These calculated values have been blurred a little, so none is exact

According to approximate r2SCAN, interstitial Zr in charge state +2 in HfO2 (monoclinic) has a migration barrier (along [1 0 1]) of 2.4 eV.
At the approximate HSE06 level, a nearest-neighbor pair of gallium in place of one aluminum atom and a C_O substitution in α-Al2O3 shows a transition level above valence band (-1/-2) of 5.62 eV.